Estimated by a model fitted to DFT

1. m-hafnium dioxide, Ti–Mo defect pair (Ti$_{Hf}$–Mo$_{Hf}$): ML-HSE06 binding energy (positive if they attract) (Fermi level at the host's own trapped hole's level) -0.03 eV
2. 4H-silicon carbide, migration of the Bi interstitial, q=+1: estimated r2SCAN migration barrier 2.04 eV
3. wurtzite gallium(III) nitride, Ta–B defect pair (Ta$_{Ga}$–B$_{Ga}$): surrogate HSE06 binding energy (positive if they attract) (B_Ga(0) + Ta_Ga(+2) → B_Ga–Ta_Ga(+2)) 0.24 eV
4. diamond cubic silicon (Fd$\bar{3}$m), Se–Cl defect pair (Se$_{Si}$–Cl$_{Si}$): ML-predicted HSE06 binding energy (positive if they attract) (Cl_Si(+2) + Se_Si(+1) → Cl_Si–Se_Si(+3)) 1.71 eV
5. α-quartz SiO2 (P3221), vacancy of O next to interstitial Cr: estimated HSE06 (remark: shallow levels aren't counted) transition level above valence band (+2/+1) 2.64 eV
6. monoclinic zirconium oxide, O–Sn defect pair (O$_{i}$–Sn$_{Zr}$): estimated HSE06 binding energy (positive if they attract) (Sn_Zr(0) + O_i(0) → Sn_Zr–O_i(0)) -0.01 eV